Neural-network predictions for possibly hypothetical materials.

We ran ML-r2SCAN+rVV10 on Y3AsTe2 [C2/c, #15] and found that its volume-normalised absorption cross-section of a small spherical particle in water over 700–1350 nm is 22.7 μm²/μm³.
We ran ML-r²SCAN on Ca5HfGa6Si2Pt2 [R-3, #148] and found that its volume-normalised absorption cross-section of a small spherical particle in water over 700–1350 nm is 4.91 μm²/μm³.
We ran ML-r²SCAN on Nb2Ni4Hg3Se12 [C2/m, #12] and found that its volume-normalised absorption cross-section of a small spherical particle in water over 700–1350 nm is 5.01 μm²/μm³.
We ran ML-r²SCAN on Sr2Ni9Sb [P4/mmm, #123] and found that its volume-normalised absorption cross-section of a small spherical particle in water over 700–1350 nm is 4.66 μm²/μm³.
We ran ML-r²SCAN on PtAg6Zn10 [P-31m] and found that its volume-normalised absorption cross-section of a small spherical particle in water over 700–1350 nm is 2.47 μm²/μm³.
When YCu2GaAl [C2/m] is calculated with ML-r²SCAN, the volume-normalised absorption cross-section of a small spherical particle in water over 700–1350 nm is 5.32 μm²/μm³.
We ran ML-r²SCAN on Y5ScZn4 [P4/mmm, #123] and found that its volume-normalised absorption cross-section of a small spherical particle in water over 700–1350 nm is 6.83 μm²/μm³.
When Cd2In3Bi2 [P-1, #2] is calculated with ML-r²SCAN, the volume-normalised absorption cross-section of a small spherical particle in water over 700–1350 nm is 2.27 μm²/μm³.
When MoPt2Ir [P4/mmm, #123] is calculated with ML-r²SCAN, the volume-normalised absorption cross-section of a small spherical particle in water over 700–1350 nm is 2.74 μm²/μm³.
When Sr6Ac4Y3Hf3Te15As [R3, #146] is calculated with ML-r2SCAN+rVV10, the volume-normalised absorption cross-section of a small spherical particle in water over 700–1350 nm is 10.9 μm²/μm³.
When Ba2Ca4Zn9Fe3 [P-3, #147] is calculated with ML-r²SCAN, the volume-normalised absorption cross-section of a small spherical particle in water over 700–1350 nm is 5.96 μm²/μm³.
We ran ML-r²SCAN on trinickel phosphide (Ni3P) [Immm, #71] and found that its volume-normalised absorption cross-section of a small spherical particle in water over 700–1350 nm is 5.19 μm²/μm³.
When Ti6Al3Cu7Ni5 [P321, #150] is calculated with ML-r²SCAN, the volume-normalised absorption cross-section of a small spherical particle in water over 700–1350 nm is 4.19 μm²/μm³.
We ran ML-r²SCAN on SmDyCo2Si4Rh2 [P63/mmc, #194] and found that its volume-normalised absorption cross-section of a small spherical particle in water over 700–1350 nm is 7.06 μm²/μm³.
We ran ML-r²SCAN on MgZrRuRh [P4mm, #99] and found that its volume-normalised absorption cross-section of a small spherical particle in water over 700–1350 nm is 6.37 μm²/μm³.
We ran ML-r²SCAN on Cu2AuGa8 [C2/m, #12] and found that its volume-normalised absorption cross-section of a small spherical particle in water over 700–1350 nm is 2.05 μm²/μm³.
When Sr2LaCoSi4S [P-31c, #163] is calculated with ML-r²SCAN, the volume-normalised absorption cross-section of a small spherical particle in water over 700–1350 nm is 6.26 μm²/μm³.
We ran ML-r²SCAN on PdNiP2 [C2/m, #12] and found that its volume-normalised absorption cross-section of a small spherical particle in water over 700–1350 nm is 5.10 μm²/μm³.
We ran ML-r²SCAN on Sc3Au2Zn9 [Immm] and found that its volume-normalised absorption cross-section of a small spherical particle in water over 700–1350 nm is 4.39 μm²/μm³.
When Sb3S [Pmm2, #25] is calculated with ML-r2SCAN+rVV10, the volume-normalised absorption cross-section of a small spherical particle in water over 700–1350 nm is 2.98 μm²/μm³.
When Zn11NiGa [P-43m, #215] is calculated with ML-r²SCAN, the volume-normalised absorption cross-section of a small spherical particle in water over 700–1350 nm is 2.18 μm²/μm³.
When Sr3AuP4 [Immm, #71] is calculated with ML-r²SCAN, the volume-normalised absorption cross-section of a small spherical particle in water over 700–1350 nm is 4.53 μm²/μm³.
We ran ML-r²SCAN on AlRuPd2 [P4/mmm, #123] and found that its volume-normalised absorption cross-section of a small spherical particle in water over 700–1350 nm is 3.46 μm²/μm³.
When RuRh3Si2 [Pmc21, #26] is calculated with ML-r²SCAN, the volume-normalised absorption cross-section of a small spherical particle in water over 700–1350 nm is 4.00 μm²/μm³.
We ran ML-r²SCAN on Fe2CoRu3 [Cmmm, #65] and found that its volume-normalised absorption cross-section of a small spherical particle in water over 700–1350 nm is 2.57 μm²/μm³.
When Rh6IrPt [P4/mmm] is calculated with ML-r²SCAN, the volume-normalised absorption cross-section of a small spherical particle in water over 700–1350 nm is 1.41 μm²/μm³.
When Ba3N [P63/mcm, #193] is calculated with ML-r2SCAN+rVV10, the volume-normalised absorption cross-section of a small spherical particle in water over 700–1350 nm is 21.9 μm²/μm³.
We ran ML-r²SCAN on Mg2MnCuBi2PtRh4 [P4/mmm, #123] and found that its volume-normalised absorption cross-section of a small spherical particle in water over 700–1350 nm is 4.61 μm²/μm³.
We ran ML-r2SCAN+rVV10 on Y4Te2S3 [Cmce, #64] and found that its volume-normalised absorption cross-section of a small spherical particle in water over 700–1350 nm is 13.3 μm²/μm³.
When Zr2FeCo13AgB9 [Amm2, #38] is calculated with ML-r²SCAN, the volume-normalised absorption cross-section of a small spherical particle in water over 700–1350 nm is 3.98 μm²/μm³.
When Sr2Pd12P7 [P-3, #147] is calculated with ML-r²SCAN, the volume-normalised absorption cross-section of a small spherical particle in water over 700–1350 nm is 5.91 μm²/μm³.
We ran ML-r²SCAN on Sr2Ta3B2N4 [Pm, #6] and found that its volume-normalised absorption cross-section of a small spherical particle in water over 700–1350 nm is 7.16 μm²/μm³.